# Machine-learning estimates for possibly hypothetical materials (not first-principles results)

Task: estimate the ML-r²SCAN+rVV10 result for a RbTmS$_{2}$(10$\bar{1}$4)/ZnPtF$_{6}$(01$\bar{1}$2) junction (remark: this method failed a lab check).
Answer: work of separation 0.6 J/m²

Q: What does ML-r²SCAN+rVV10 give for a CaPdF$_{6}$(11$\bar{2}$0)/CaZn$_{2}$As$_{2}$(10$\bar{1}$1) junction (remark: this method failed a lab check)?
A: The work of separation is 1.6 J/m².

Q: What does ML-r²SCAN+rVV10 give for a CuAl$_{2}$(110)/NaI(100) junction (remark: this method failed a lab check)?
A: The work of separation is 0.3 J/m².

Q: What does ML-r²SCAN+rVV10 give for an AlAs(110)/tetragonal GeO$_{2}$(110) junction, fit 2 (remark: this method failed a lab check)?
A: The work of separation is 1.0 J/m².

Task: estimate the ML-r²SCAN+rVV10 result for a WSi$_{2}$(110)/Co$_{2}$FeAl(110) junction (remark: this method failed a lab check).
Answer: work of separation 4.6 J/m²

Task: estimate the ML-r²SCAN+rVV10 result for a Cu$_{2}$ZnSiTe$_{4}$(110)/GdAlO$_{3}$(100) junction, fit 2 (remark: this method failed a lab check).
Answer: work of separation 0.7 J/m²

Q: What does ML-r²SCAN+rVV10 give for C2/c Y2GeO5(20-1) on Pmmn Cu3Al(001) (remark: this method failed a lab check)?
A: The work of separation is 1.3 J/m².

Task: estimate the ML-r²SCAN+rVV10 result for an Ag(111)/TeO$_{2}$(100) junction, fit 2 (remark: this method failed a lab check).
Answer: work of separation 0.5 J/m²

Task: estimate the ML-r²SCAN+rVV10 result for an YGe(010)/In(001) junction (remark: this method failed a lab check).
Answer: work of separation 1.5 J/m²

Q: What does ML-r²SCAN+rVV10 give for an Os(10$\bar{1}$0)/Ba$_{5}$Sb$_{4}$(100) junction (remark: this method failed a lab check)?
A: The work of separation is 2.5 J/m².

Task: estimate the ML-r²SCAN+rVV10 result for I41/amd TbAsO4(110) on I-42d CuInS2(110), fit 2 (remark: this method failed a lab check).
Answer: work of separation 0.7 J/m²

Task: estimate the ML-r²SCAN+rVV10 result for a Zr$_{5}$Te$_{4}$(110)/Cr$_{2}$AlC(10$\bar{1}$0) junction (remark: this method failed a lab check).
Answer: work of separation 1.2 J/m²

Q: What does ML-r²SCAN+rVV10 give for a Ta$_{5}$B$_{6}$(111)/SrZnO$_{2}$(100) junction, fit 2 (remark: this method failed a lab check)?
A: The work of separation is 1.9 J/m².

Q: What does ML-r²SCAN+rVV10 give for a TiSi$_{2}$(021) (Cmcm)/V$_{2}$AlC(0001) junction (remark: this method failed a lab check)?
A: The work of separation is 4.5 J/m².

Task: estimate the ML-r²SCAN+rVV10 result for P63/mmc WS2(0001) on Pnma Ca2GeO4(010), fit 2 (remark: this method failed a lab check).
Answer: work of separation 0.4 J/m²

Q: What does ML-r²SCAN+rVV10 give for P-3m1 PdTe2(0001) on P-3m1 BaMg2As2(0001) (remark: this method failed a lab check)?
A: The work of separation is 0.7 J/m².

Task: estimate the ML-r²SCAN+rVV10 result for a RbAu(110)/InP(100) junction (remark: this method failed a lab check).
Answer: work of separation 0.9 J/m²

Task: estimate the ML-r²SCAN+rVV10 result for R-3m Sr3V2O8(0001) on P4bm Ba2TiSi2O8(100) (remark: this method failed a lab check).
Answer: work of separation 1.0 J/m²

Task: estimate the ML-r²SCAN+rVV10 result for a monoclinic Al$_{2}$O$_{3}$(100)/TbAs(100) junction (remark: this method failed a lab check).
Answer: work of separation 0.6 J/m²

Q: What does ML-r²SCAN+rVV10 give for an InSe(0001) (P6$_{3}$/mmc)/KPrTe$_{2}$(0001) junction (remark: this method failed a lab check)?
A: The work of separation is 0.2 J/m².

Task: estimate the ML-r²SCAN+rVV10 result for a SrWO$_{4}$(001)/Cu(110) junction, fit 4 (remark: this method failed a lab check).
Answer: work of separation 0.9 J/m²

Task: estimate the ML-r²SCAN+rVV10 result for a LaOBr(001)/Cu$_{3}$VSe$_{4}$(110) junction (remark: this method failed a lab check).
Answer: work of separation 0.4 J/m²

Task: estimate the ML-r²SCAN+rVV10 result for Pm-3m LaPb3(100) on R-3m Bi2Te2Se(0001) (remark: this method failed a lab check).
Answer: work of separation 0.8 J/m²

Task: estimate the ML-r²SCAN+rVV10 result for P2/c ScNbO4(110) on F-43m LiZnN(110) (remark: this method failed a lab check).
Answer: work of separation 1.7 J/m²

Q: What does ML-r²SCAN+rVV10 give for Pm-3m MgAg(100) on P2/c InTaO4(010) (remark: this method failed a lab check)?
A: The work of separation is 1.7 J/m².

Task: estimate the ML-r²SCAN+rVV10 result for a MgPd(110)/cubic C(110) junction (remark: this method failed a lab check).
Answer: work of separation 3.1 J/m²

Q: What does ML-r²SCAN+rVV10 give for R-3m RbLuSe2(0001) on Fm-3m La(100) (remark: this method failed a lab check)?
A: The work of separation is 0.2 J/m².

Q: What does ML-r²SCAN+rVV10 give for C2/c LaNbO4(110) on Pa-3 PdSb2(110) (remark: this method failed a lab check)?
A: The work of separation is 0.7 J/m².

Task: estimate the ML-r²SCAN+rVV10 result for a Cu$_{2}$GeTe$_{3}$(121)/NbPd$_{3}$(112) junction (remark: this method failed a lab check).
Answer: work of separation 2.1 J/m²

Q: What does ML-r²SCAN+rVV10 give for a Pt$_{6}$Si$_{5}$(001)/Mo$_{5}$Si$_{3}$(101) junction (remark: this method failed a lab check)?
A: The work of separation is 4.2 J/m².

Q: What does ML-r²SCAN+rVV10 give for I4/mcm TiSb2(110) on P63/mmc Ru(0001) (remark: this method failed a lab check)?
A: The work of separation is 3.5 J/m².

Q: What does ML-r²SCAN+rVV10 give for a Ta$_{2}$Si(101)/ZnO(11$\bar{2}$0) junction (remark: this method failed a lab check)?
A: The work of separation is 2.6 J/m².